* C2H8B2F6NaCsO [Cmcm]: ML-r²SCAN+rVV10 electron effective mass 0.7 m_e